Values estimated by a neural network for real and hypothetical materials (not simulated directly):

According to ML-r²SCAN, Sr2PdGa3 (Cm) has an intraband plasma frequency of 3.5 eV.

At the ML-r²SCAN level, La2Pd3CuSi4 (P-4m2) shows an intraband plasma frequency of 4.8 eV.

According to ML-r²SCAN, Zr9Mn12Sb6P7 (P-4m2) has an intraband plasma frequency of 1.8 eV.

At the ML-r²SCAN level, BaAuGa2 (R-3m) shows an intraband plasma frequency of 4.6 eV.

At the ML-r²SCAN level, CaPt2ZnSi2 (P-3m1) shows an intraband plasma frequency of 6.2 eV.

According to ML-r²SCAN, Mg5Co2Ir (I4/mmm) has an intraband plasma frequency of 3.5 eV.

According to ML-r²SCAN, Y3RuGe2 (Pnma) has an intraband plasma frequency of 1.7 eV.

According to ML-r²SCAN, Nb5AlSb2 (I4/mcm) has an intraband plasma frequency of 3.1 eV.

At the ML-r²SCAN level, Ta3RuAl2N (P-1) shows an intraband plasma frequency of 2.6 eV.

According to ML-r2SCAN+rVV10, SrPbAgTe3 (Cmcm) has an intraband plasma frequency of 2.3 eV.

At the ML-r²SCAN level, Mg6AgTe2 (P-3m1) shows an intraband plasma frequency of 4.2 eV.

According to ML-r²SCAN, Ba2RhIrSn6 (R-3m) has an intraband plasma frequency of 2.6 eV.